Estimated by a model fitted to DFT

Formula, Space group, Case, Theory, Result
beta-Si3N4, "P6_3/m, hexagonal", lutetium at the silicon position neighboring gallium at the silicon position, ML-estimated DFT-HSE06, E_bind (isolated defects minus complex) for Ga_{Si}′ + Lu_{Si}^{×} -> (Ga_{Si}-Lu_{Si})′ 0.19 eV
monoclinic HfO2, "P2_1/c, monoclinic", interstitial vanadium atom neighboring yttrium at the hafnium position, estimated DFT-HSE06, E_bind (isolated defects minus complex) for neutral defects 4 eV
ordered Hf0.5Zr0.5O2, "Pc, monoclinic", "interstitial oxygen neighboring cadmium at the zirconium position, ordered alloy structure", ML-DFT-HSE06, E_bind (isolated defects minus complex) for Cd_{Zr}^{×} + O_{i}^{••} -> (Cd_{Zr}-O_{i})^{••} 1.03 eV
sapphire (Al2O3), -, titanium at the aluminum position neighboring lithium at the aluminum position, ML-predicted DFT-HSE06, E_bind (isolated defects minus complex) for neutral defects 3.75 eV
cubic diamond (C), -, scandium substitutional neighboring a barium substitutional, estimated DFT-HSE06, E_bind (isolated defects minus complex) for Ba_{C}^{•} + Sc_{C}^{×} -> (Ba_{C}-Sc_{C})^{•} 6.37 eV
h-BN, P63/mmc, Na on B's site next to interstitial Cu, ML-estimated DFT-HSE06, E_bind (isolated defects minus complex) for Na_{B}′′ + Cu_{i}^{•} -> (Na_{B}-Cu_{i})′ 3.58 eV
wurtzite GaN, P63mc, La on Ga's site next to a vacancy of N, ML-DFT-HSE06, E_bind (isolated defects minus complex) for neutral defects 1.31 eV
β-Ga2O3, "C2/m, monoclinic", interstitial lithium atom neighboring boron at the gallium position, ML-DFT-HSE06, E_bind (isolated defects minus complex) for neutral defects 0.5 eV